Neural-network predictions for real and hypothetical materials (not simulated directly).

Calculations on amorphous Fe84Cu10Zr6 with ML-r2SCAN meta-GGA (remark: a learned potential made the glass) yield a formation energy of 0.12 eV/atom.